Learned estimates of DFT results for real and hypothetical materials:

With ML-r²SCAN, we obtain for the (031) surface of BiMnCl2F2 (space group C2/c) a specific surface energy of 0.17 J/m2.